Every entry in this file is a machine-learned estimate of what the listed functional would return, not a calculated or measured result. Some random noise has been added.

ML-HSE06 pairwise binding energy for the nearest-neighbour pair of one Mn atom in place of a host Hf atom and one In atom in place of a host Hf atom in polar orthorhombic HfO2 (remark: all defects neutral): 0.9 eV.
Going by ML-HSE06, the binding energy (separated minus paired, all defects neutral) for the nearest-neighbour pair of the Ta-on-Ga substitution and an interstitial H atom in zinc-blende GaSb should be about 1.6 eV.
For interstitial Al located at the Si(111)/ReSi boundary (remark: an idealized interface), the ML-r2SCAN interface segregation energy is about -2.3 eV.
Turning to a layer of Tl(0001) on a substrate of NbB(111) (CrB structure) with 1.38 ML of C sandwiched between them (remark: this method has passed no lab check, and failed one on pairs that react), the ML-r2SCAN+rVV10 work of separation after relaxation amounts to about 1.0 J/m2.
With ML-r2SCAN, the relaxed work of separation (impurity left on the energetically preferred surface) for Tl(0001) deposited over a sheet density of 5.9e14 B atoms per cm² on Si2N2O(110) (sinoite structure) (remark: not checked against measurements) is 0.9 J/m2.
